Task: estimate the ML-r2SCAN meta-GGA result for the (01-11) surface plane of Tm2O2S (P-3m1) (remark: 4f levels left out).
Answer: valence band maximum below the vacuum level 5.51 eV

Q: What does ML-r2SCAN meta-GGA give for the (01-12) surface of Ba2(OH)2BrCl (P3m1)?
A: The valence band maximum below the vacuum level is 5.79 eV.

Task: estimate the ML-r²SCAN+rVV10 result for the (102) surface plane of Cd4AsTe2I (I-42m).
Answer: valence band maximum below the vacuum level 5.55 eV

Task: estimate the ML-r2SCAN meta-GGA result for the (100) surface of Ba(BF4)F (C2/c).
Answer: valence band maximum below the vacuum level 9.21 eV

Q: What does ML-r2SCAN meta-GGA give for the (011) surface plane of ScSbO4 (P2/c)?
A: The valence band maximum below the vacuum level is 7.01 eV.

Task: estimate the ML-r2SCAN meta-GGA result for the (011) surface plane of Li2VO2(AsO4) (P-1).
Answer: valence band maximum below the vacuum level 7.69 eV

Q: What does ML-r2SCAN meta-GGA give for the (101) surface plane of KNbMoO6 (Pnma)?
A: The valence band maximum below the vacuum level is 6.62 eV.

Task: estimate the ML-r2SCAN meta-GGA result for the (010) surface plane of MgSe (Cmmm).
Answer: valence band maximum below the vacuum level 5.58 eV

Task: estimate the ML-r2SCAN meta-GGA result for the (101) surface plane of K4SbMo4O16 (I41/a).
Answer: valence band maximum below the vacuum level 5.11 eV

Q: What does ML-r2SCAN meta-GGA give for the (110) surface of PdTa2O6 (P42/mnm)?
A: The valence band maximum below the vacuum level is 6.59 eV.

Q: What does ML-r2SCAN meta-GGA give for the (100) surface plane of MnSc2O4 (Imma)?
A: The valence band maximum below the vacuum level is 3.98 eV.

Task: estimate the ML-r²SCAN+rVV10 result for the (011) surface plane of Na2BiSbSe4 (C2).
Answer: valence band maximum below the vacuum level 4.88 eV

Task: estimate the ML-r²SCAN+rVV10 result for the (21-31) surface plane of Na3Y3TeS8 (R-3m).
Answer: valence band maximum below the vacuum level 5.08 eV

Q: What does ML-r2SCAN meta-GGA give for the (010) surface plane of CaGaO(BO3) (Ccc2)?
A: The valence band maximum below the vacuum level is 6.40 eV.

Q: What does ML-r²SCAN+U give for the (150) surface of MnTiO4 (Cccm)?
A: The valence band maximum below the vacuum level is 7.18 eV.

Q: What does ML-r2SCAN meta-GGA give for the (0001) surface plane of MgAl2O(BO3)2 (R32)?
A: The valence band maximum below the vacuum level is 6.02 eV.

Q: What does ML-r2SCAN meta-GGA give for the (001) surface plane of La2GdAuO6 (P-1)?
A: The valence band maximum below the vacuum level is 5.31 eV.

Task: estimate the ML-r2SCAN meta-GGA result for the (10-12) surface of Cu2ZnO3 (P-3m1).
Answer: valence band maximum below the vacuum level 5.10 eV

Q: What does ML-r2SCAN meta-GGA give for the (110) surface plane of inverse spinel MgFe2O4 (Imma)?
A: The valence band maximum below the vacuum level is 5.10 eV.

Task: estimate the ML-r²SCAN+rVV10 result for the (111) surface plane of MgS (Fm-3m).
Answer: valence band maximum below the vacuum level 5.79 eV

Task: estimate the ML-r²SCAN+rVV10 result for the (121) surface of ErScS3 (Pnma) (remark: 4f levels left out).
Answer: valence band maximum below the vacuum level 6.27 eV

Task: estimate the ML-r2SCAN meta-GGA result for the (100) surface plane of AsSb2 (Pna21).
Answer: valence band maximum below the vacuum level 4.67 eV

Q: What does ML-r2SCAN meta-GGA give for the (001) surface plane of AgInHfS3 (P-1)?
A: The valence band maximum below the vacuum level is 5.04 eV.

Task: estimate the ML-r2SCAN meta-GGA result for the (10-1) surface plane of BiZn2SbO6 (P21).
Answer: valence band maximum below the vacuum level 6.08 eV